orthorhombic Ti2Cu2Ga in No. 71
functional: ML-r2SCAN
resistivity times mean free path along best axis: 9.7 ×10⁻¹⁶ Ω m²

orthorhombic Eu2WO6 in No. 19
functional: ML-r2SCAN
widest phonon gap: 62 cm-1

Ca4Sb2O9 in P21/c, Sb vacancy, in the growth that favours it most
functional: ML-r2SCAN with HSE06 band edges
remark: further charges may be stable
formation energy with Fermi level at valence band top (charge 0): 6.82 eV

monoclinic La3Te2Si2 in No. 12
functional: ML-r2SCAN
reflectance (dip in reflectance): 32.5 %

Zr2BCo in Cmcm
functional: ML-r2SCAN
universal anisotropy index: 0.33

Ba7La7Ag7Pt15Pb in Amm2
functional: ML-r2SCAN
permittivity at 633 nm (ε2): 14.2

orthorhombic Hf2Cu2Bi24O43 in No. 74
functional: ML-r2SCAN shifted to the HSE06 gap
estimated onset above band gap: 0.161 eV

monoclinic Cs2Cr2O7 in No. 15
functional: ML-r2SCAN
vibrational free energy (600 K): -102 meV/atom